ML-r2SCAN+rVV10 predicts that NaTlB2Br8 (R-3) has a hole mass of 4.5 m_e.
ML-DFT (r2SCAN) predicts that the (120) surface of SrB4S7 (Pmn21) has an ionization potential of 5.26 eV.
ML-DFT (r2SCAN) predicts that Ti4TaN5 (I4/m, no. 87) has a resistivity at 300 K of 23.1 μΩ cm.
ML-DFT (r2SCAN) gives NaSr3GeSe3 (I-43m, no. 217) a bulk modulus of 35.4 GPa.
ML-DFT (r2SCAN) predicts that CoLu on amorphous ZrO2 with 7 O/nm² between them (remark: a learned potential made the glass) has a unrelaxed work of separation of 3.81 J/m².
an ML model of a dielectric-dependent hybrid + spin-orbit coupling gives the Ba0.5Ca0.5Hf0.25Sn0.75O3/BaTiO3 heterojunction on a (001) SrTiO3 substrate (remark: this method failed a lab check) an electron barrier from the first layer into the second of -1.24 eV.
ML-r2SCAN+rVV10 predicts that amorphous Al0.76Bi0.24O1.5 (remark: a learned potential made the glass) has a formation energy of -2.77 eV/atom.
ML-RPBE predicts that the (110) facet of FeMnRuGe (F-43m, no. 216) has an adsorption energy of S by RPBE of -2.05 eV.
ML-r2SCAN with HSE06 band edges gives a Cl_Se center in AgCu3Se2 (R-3m, no. 166) (remark: further charges may be stable) a transition level above valence band (+1/0) of 1.20 eV.
ML-RPBE predicts that the (110) surface of Ru3Bi2 (Cmcm) has an adsorption energy of O by RPBE of 0.89 eV.
ML-hybrid DFT (HSE06) gives LiBa3TaO6 (R-3c) an electronic permittivity of 3.74.
ML-r2SCAN+rVV10 gives Ag and Sb on each other's sites in AgSb2Se4 (Fd-3m) (charge: 0) an energy to exchange two nearby atoms of 0.48 eV.